1. a-SiO₂–CaO (65 mol% SiO₂, 35 mol% CaO): ML-r2SCAN (remark: a learned potential made the glass) DC dielectric constant 7.09
2. RuB₂(110) on a Na₂O(110) substrate, fit 3: ML-r²SCAN+rVV10 (remark: this method failed a lab check) interfacial work of separation 1.67 J m⁻²
3. Y₂Pt₆Al(0001) surface in #164: ML-RPBE E_ads(H) from RPBE -0.33 eV
4. VNi₂/InAlP₂(001) metal-semiconductor junction: ML-r2SCAN areal energy density of the interface 0.32 J m⁻²
5. IrGe/4H-SiC(0001̄) metal-semiconductor junction: ML-r2SCAN areal energy density of the interface 1.24 J m⁻²
6. Rh2Nb2F13 in P-1, (001) surface: ML-r2SCAN ionization potential 5.90 eV
7. LaMgAgAs₂ in #156: ML-r²SCAN+rVV10, quasi-harmonic to first order average linear CTE at room temperature (r2SCAN) 12.3 ppm/°C
8. InSiSe₃ in #12, F_{Se} center: ML-HSE06 (remark: further charges may be stable) E(0/+1) - E_VBM 1.32 eV
9. YCuSb₂(001) surface in #129: ML-r2SCAN vacuum work function 4.82 eV
10. In₀.₃₁₂₅Al₀.₄₃₇₅Ga₀.₂₅N/GaN interface on a (0001) AlN substrate: ML-HSE06 with spin–orbit coupling (remark: this method failed a lab check) hole barrier from In₀.₃₁₂₅Al₀.₄₃₇₅Ga₀.₂₅N into GaN 0.16 eV
11. Zn₂InGaO₅ in #160, at a temperature of 300 K: ML-r2SCAN monoisotopic lattice thermal conductivity 20.2 W/mK
12. Zr₈Ru₂N₅ in #129: ML-r2SCAN E_form -1.51 eV atom⁻¹
13. a-La₂O₃–SiO₂–TiO₂ (36.1 mol% La₂O₃, 57.1 mol% SiO₂, 6.8 mol% TiO₂): an ML model of a learned potential density 4.75 g cm⁻³
14. Sc₂Al₄Ni₃Ru₃Rh₆ in #25: ML-r2SCAN G-modulus 96 GPa
15. amorphous Sr0.8In0.2O1.1 on GaN: ML-r²SCAN with hybrid band edges (remark: a learned potential made the glass; this method failed a lab check) conduction band offset (barrier for electrons) 0.47 eV
16. a-Si₀.₇₉Al₀.₂₁O₀.₅N₀.₉₃: ML-r²SCAN+rVV10 (remark: a learned potential made the glass) Young's modulus 198 GPa